# Approximate values from a learned model for possibly hypothetical materials

La3Rh2PtIn3 [P-62m]; ML-r²SCAN; reflectivity for light of wavelength 650 nm: 51.3 %